Machine-learning estimates for possibly hypothetical materials (not calculations):

Task: estimate the ML-r2SCAN result for Mg4Al3Ga4Pd3 (C2/m).
Answer: plasma frequency 5.01 eV